# ML estimates for materials that may not exist

ML-r²SCAN+U shifted to the HSE06 gap run on CsVP2O7 (No. 14) finished: Abbe number = 41
ML-r²SCAN+rVV10 shifted to the HSE06 gap run on SrCaSb2Cl2O4 (No. 167) finished: Abbe number = 22
ML-r²SCAN shifted to the HSE06 gap run on CdPdF6 (R-3m) finished: Abbe number = 23
ML-r²SCAN+U shifted to the HSE06 gap run on cadmium chromium fluoride (CdCr2F8) (No. 12) finished: Abbe number = 54
ML-r²SCAN shifted to the HSE06 gap run on CaSO3 (No. 11) finished: Abbe number = 50
ML-r²SCAN shifted to the HSE06 gap run on Na3Lu4YAg2O10 (No. 166) finished: Abbe number = 31
ML-r²SCAN shifted to the HSE06 gap run on francium tantalum oxide (FrTa13O33) (No. 12) finished: Abbe number = 30
ML-r²SCAN+rVV10 shifted to the HSE06 gap run on C10H5Na2N3O4 (No. 5) finished: Abbe number = 13
ML-r²SCAN shifted to the HSE06 gap run on pyrochlore Sc2Ge2O7 finished: Abbe number = 44
ML-r²SCAN+rVV10 shifted to the HSE06 gap run on N13H12O6 (No. 4) finished: Abbe number = 21
ML-r²SCAN+rVV10 shifted to the HSE06 gap run on Ir8H23S2N3V (No. 9) finished: Abbe number = 10
ML-r²SCAN+rVV10 shifted to the HSE06 gap run on PtH8N3O4PTe (C2/c) finished: Abbe number = 22
ML-r²SCAN shifted to the HSE06 gap run on yttrium copper fluoride (YCu2F7) (No. 166) finished: Abbe number = 53
ML-r²SCAN shifted to the HSE06 gap run on NaLaGe2O6 (No. 15) finished: Abbe number = 46
ML-r²SCAN+U shifted to the HSE06 gap run on CsCoHP3O10 (P21) finished: Abbe number = 12
ML-r²SCAN shifted to the HSE06 gap run on Ba2SrP2O8 (No. 160) finished: Abbe number = 68